Estimates, from a fitted model

ML-estimated static relative permittivity
OsI₂O: 16
BaTm2S4: 13
Ca₄NdB₃S₁₀: 11
ZrZnNb₂O₈: 26
Co₂Mn(OCl)₆: 5.6
Zn₀.₄₇Co₀.₅₃WO₄ (P2/c, No. 13): 16
YbScO₃: 23
Sr2NdAsO6: 16
Ca4Cr3O9: 13
Nd₄Fe₂O₉: 20
BeFeHSnO₅: 14
As₀.₇Si₀.₃: 16
S₀.₈O₀.₂: 5.3
BaPr2MgS5: 19
Ca3Y3Zr2B3O16: 17
Si2HF9: 3.2